Machine-learning estimates, not calculations

cubic TiN(100)/tetragonal CdSnAs₂(100) was studied in ML-estimated r2SCAN+rVV10 (remark: this method failed a lab check: work of separation), where its separation work equals 0.6 J/m^2. orthorhombic YCuS₂(001)/trigonal AgScSe₂(0001) was studied in ML-estimated r2SCAN+rVV10, where its separation work equals 0.79 J/m^2. Within ML-estimated r2SCAN+rVV10, L12 ThRh₃(110)/fcc Cu(110) is found to have a separation work of 3.6 J/m^2. Within ML-estimated r2SCAN+rVV10, P6/mmm YCu5(10-10) on R-3m BaGeF6(11-20) (remark: this method failed a lab check: work of separation) is found to have a separation work of 0.73 J/m^2. P63/mcm Sc5Si3(0001) on P-6m2 ZrTe(11-20) was studied in ML-estimated r2SCAN+rVV10, where its separation work equals 2.19 J/m^2. cubic LaPt₂(110)/hexagonal GaN(112̄0) was studied in ML-estimated r2SCAN+rVV10 (remark: this method failed a lab check: work of separation), where its separation work equals 2.1 J/m^2. I-43d Y2C3(100) on Cmcm HfGe2(010) was studied in ML-estimated r2SCAN+rVV10, where its separation work equals 2.28 J/m^2. Imm2 Cu2SnTe3(121) on P42/mnm ZnF2(101) was studied in ML-estimated r2SCAN+rVV10 (remark: this method failed a lab check: work of separation), where its separation work equals 0.57 J/m^2. Within ML-estimated r2SCAN+rVV10, cubic ScSb(100)/C40 TaGe₂(101̄0) is found to have a separation work of 1.64 J/m^2. Fm-3m HgPo(110) on Fd-3m LaMg2(111) was studied in ML-estimated r2SCAN+rVV10, where its separation work equals 2.46 J/m^2. Within ML-estimated r2SCAN+rVV10, orthorhombic BaCl₂(001)/rhombohedral RbErS₂(0001) is found to have a separation work of 0.25 J/m^2. trigonal BaMg₂Sb₂(0001)/cubic NaBr(100) was studied in ML-estimated r2SCAN+rVV10, where its separation work equals 0.42 J/m^2. orthorhombic ZrSi(010)/cubic V₃Si(100) was studied in ML-estimated r2SCAN+rVV10, where its separation work equals 3.42 J/m^2. Within ML-estimated r2SCAN+rVV10, Pb(001) on W2B(101) (CuAl2 structure) (remark: this method has passed no lab check, and failed one on pairs that react) is found to have an ideal work of separation (W_sep) of 2.19 J/m^2. L21 Co₂FeAl(100)/monoclinic HfTe₃(001) was studied in ML-estimated r2SCAN+rVV10, where its separation work equals 2.14 J/m^2. tetragonal Hf₃Ge(100)/pyrochlore La₂Sn₂O₇(100) was studied in ML-estimated r2SCAN+rVV10 (remark: this method failed a lab check: work of separation), where its separation work equals 3.24 J/m^2. Within ML-estimated r2SCAN+rVV10, Pnnm Pd2B(010) on P6/mmm YCu5(10-10) is found to have a separation work of 3.05 J/m^2. Within ML-estimated r2SCAN+rVV10, P42/mnm Ti2N(111) on P63/mmc Tm(0001) is found to have a separation work of 3.24 J/m^2. Within ML-estimated r2SCAN+rVV10, P63/mmc Pt2B(0001) on Pm-3m ThTe(111) is found to have a separation work of 3.92 J/m^2. Within ML-estimated r2SCAN+rVV10, Sr-terminated SrSnO₃(010) (orthorhombic perovskite structure) with a Ta(110) overlayer (remark: this method failed a lab check: a work of adhesion's change between two substrates) is found to have an ideal work of separation (W_sep) of 1.61 J/m^2. rutile IrO₂(101)/bcc Mo(110) was studied in ML-estimated r2SCAN+rVV10, where its separation work equals 4.96 J/m^2. Within ML-estimated r2SCAN+rVV10, hexagonal Tb(0001)/cubic YIr₂(111) is found to have a separation work of 4.05 J/m^2. Within ML-estimated r2SCAN+rVV10, hexagonal PdTe(0001)/cubic TiN(100) is found to have a separation work of 1.55 J/m^2. Fm-3m HoTe(100) on P-6m2 NbN(10-10) was studied in ML-estimated r2SCAN+rVV10, where its separation work equals 1.66 J/m^2.